At the ML-r2SCAN level, Mg3As2 in Ia-3 (at 300 K) shows a κ_lat without phonon-isotope scattering of 5 W/m-K.

According to ML-HSE06, Mg on In's site in Mg3InN3 in P63/m (remark: further charges may be stable) has an E(+/0) - E_VBM of 0.2 eV.